- (0001) CaNi2P4 surface [P6/mmm, #191]: ML-r2SCAN work function 3.10 eV
- solid solution of calcium in copper at a temperature of 650 K: ML-r2SCAN free energy of segregation to grain boundaries -1.36 eV
- Ti2Ni2AsSb [I-42d, #122]: ML-r2SCAN (remark: without LO-TO splitting) top optical phonon 284 cm-1
- (11-20) BiCoO3 surface [R3c, #161], from the bulk band edges: ML-HSE06 ionization energy 7.22 eV